triclinic ErAsSeO6 [P1], at T = 300 K / ML-r2SCAN+U / c-axis lattice thermal conductivity 2.58 W m-1 K-1
triclinic AuSbO4 [P-1], at T = 300 K / ML-r2SCAN+U / c-axis lattice thermal conductivity 11.7 W m-1 K-1
AgZnScS3 [Cm], at 300 K / ML-r2SCAN+rVV10 / c-axis lattice thermal conductivity 1.23 W m-1 K-1
triclinic CuH8C10O4F6 [P-1], at T = 300 K / ML-DFT-r2SCAN / c-axis lattice thermal conductivity 1.47 W m-1 K-1
orthorhombic In2TaYRa3O10 [Pbca], at T = 300 K / ML-DFT-r2SCAN / c-axis lattice thermal conductivity 2.26 W m-1 K-1
orthorhombic ZnCa6BaF16 [C222], at T = 300 K / ML-r2SCAN+U / c-axis lattice thermal conductivity 1.99 W m-1 K-1
orthorhombic AlSr3Sb3 [Pnma], at T = 300 K / ML-r2SCAN+rVV10 / c-axis lattice thermal conductivity 1.27 W m-1 K-1
trigonal RhYSeO6 [P-31c], at T = 300 K / ML-r2SCAN+U / c-axis lattice thermal conductivity 9.9 W m-1 K-1
triclinic In2Tl2CSeS5 [P1], at T = 300 K / ML-r2SCAN+rVV10 / c-axis lattice thermal conductivity 0.39 W m-1 K-1
monoclinic Pt4Zr3Sb4 [Cm], at T = 300 K / ML-DFT-r2SCAN / c-axis lattice thermal conductivity 7.2 W m-1 K-1
monoclinic Mo2CuTmO8 [P2/c], at T = 300 K / ML-DFT-r2SCAN / c-axis lattice thermal conductivity 1.79 W m-1 K-1
trigonal BaZnBe2B2O6Br2 [P-3], at T = 300 K / ML-DFT-r2SCAN / c-axis lattice thermal conductivity 1.25 W m-1 K-1
orthorhombic ZnSrOSe [Cmcm], at T = 300 K / ML-DFT-r2SCAN / c-axis lattice thermal conductivity 3.19 W m-1 K-1
tetragonal Tm4Ag5Si4O16F [I-4], at T = 300 K / ML-DFT-r2SCAN / c-axis lattice thermal conductivity 1.47 W m-1 K-1
orthorhombic AlBa3N3 [Pnma], at T = 300 K / ML-r2SCAN+rVV10 / c-axis lattice thermal conductivity 1.25 W m-1 K-1
monoclinic UBa2Ag2S5 [C2/m], at T = 300 K / ML-DFT-r2SCAN / c-axis lattice thermal conductivity 0.86 W m-1 K-1
CaPt2S3 [P-3m1], at 300 K / ML-DFT-r2SCAN / c-axis lattice thermal conductivity 2.32 W m-1 K-1
monoclinic VCuCs2O5 [P2_1/m], at T = 300 K / ML-r2SCAN+U / c-axis lattice thermal conductivity 1.22 W m-1 K-1
triclinic AlB12H12 [P-1], at T = 300 K / ML-DFT-r2SCAN / c-axis lattice thermal conductivity 1.49 W m-1 K-1
orthorhombic Sn3ZrO8 [P2_12_12], at T = 300 K / ML-DFT-r2SCAN / c-axis lattice thermal conductivity 13.4 W m-1 K-1
monoclinic Br2Cl4O15 [C2/c], at T = 300 K / ML-r2SCAN+rVV10 / c-axis lattice thermal conductivity 0.91 W m-1 K-1
K2Y2SnS6 [C2/m], at 300 K / ML-r2SCAN+rVV10 / c-axis lattice thermal conductivity 1.51 W m-1 K-1
trigonal ordered Sr0.5Ba0.5AgP [P-3m1], at T = 300 K / ML-DFT-r2SCAN / c-axis lattice thermal conductivity 2.74 W m-1 K-1
Ca2W3O8 [Cm], at 300 K / ML-r2SCAN+U / c-axis lattice thermal conductivity 10.3 W m-1 K-1
orthorhombic LiGe2 [Pnma], at T = 300 K / ML-DFT-r2SCAN / c-axis lattice thermal conductivity 2.02 W m-1 K-1
hexagonal Zn15BaS16 [P6_3mc], at T = 300 K / ML-r2SCAN+rVV10 / c-axis lattice thermal conductivity 5.0 W m-1 K-1
triclinic Sc4Ge4PNF26 [P-1], at T = 300 K / ML-r2SCAN+rVV10 / c-axis lattice thermal conductivity 1.53 W m-1 K-1
triclinic YCa2B3S2O14 [P-1], at T = 300 K / ML-DFT-r2SCAN / c-axis lattice thermal conductivity 2.71 W m-1 K-1
tetragonal WNb2Sr4O12 [I-4], at T = 300 K / ML-DFT-r2SCAN / c-axis lattice thermal conductivity 1.32 W m-1 K-1
trigonal ordered Mg0.125Zn0.875Se [P-3], at T = 300 K / ML-r2SCAN+rVV10 / c-axis lattice thermal conductivity 9.1 W m-1 K-1
tetragonal LaNiTeO6 [P4_2nm], at T = 300 K / ML-r2SCAN+U / c-axis lattice thermal conductivity 3.9 W m-1 K-1
Ba5Ca3Te8 [R-3m], at 300 K / ML-r2SCAN+rVV10 / c-axis lattice thermal conductivity 3.6 W m-1 K-1